Estimated by a model fitted to DFT

ML-predicted HSE06 gives the Ru_C–Co_i complex in beta-SiC a binding energy (positive if they attract) (Fermi level at the conduction band's bottom) of 0.74 eV. ML-r²SCAN predicts that Bi_i diffusion in MgO (q = +1) has a migration barrier of 1.08 eV. ML-predicted r²SCAN gives Li_i diffusion in zinc-blende ZnS (q = +1) a migration barrier of 0.62 eV. surrogate HSE06 predicts that the N_O–Sc_Ga complex in β-Ga2O3 (remark: shallow levels aren't counted) has a transition level above valence band (0/-1) of 2.42 eV. ML-estimated HSE06 predicts that F on N's site next to a vacancy of N in wurtzite GaN (P63mc) (remark: shallow levels aren't counted) has a transition level above valence band (+3/+1) of 1.97 eV. ML-HSE06 predicts that As incorporated on the In sublattice complexed with the vanadium interstitial in InP (remark: shallow levels aren't counted) has a transition level below conduction band (+1/0) of 0.09 eV. ML-HSE06 predicts that the Be_Al–N_i complex in AlN (remark: shallow levels aren't counted) has a transition level above valence band (+1/0) of 1.36 eV. ML-predicted HSE06 predicts that the Na_In–Na_In complex in bixbyite In2O3 (remark: shallow levels aren't counted) has a transition level above valence band (0/-1) of 1.18 eV. ML-predicted HSE06 gives the Ge_Al–La_Al complex in AlAs a binding energy (positive if they attract) (between neutral defects) of 0.08 eV. ML-estimated r²SCAN gives diffusion of the Br_O-v_O complex in anatase TiO2 (q = +1) a migration barrier of 2.68 eV. estimated HSE06 predicts that the F_O–Ti_Zr complex in ZrHfO4 (Pc, #7) (an ordered alloy) (remark: shallow levels aren't counted) has a transition level above valence band (+1/0) of 3.48 eV. surrogate r²SCAN predicts that As_i diffusion in tetragonal SnO (q = +5) has a migration barrier of 1.36 eV.